Calculated results with some random noise added

At the approximate HSE06 level, a complex of a Ti atom occupying a Hf lattice site and a S atom occupying an O lattice site in monoclinic hafnium oxide shows an E_bind (positive = bound) for EF at midgap of 0.62 eV.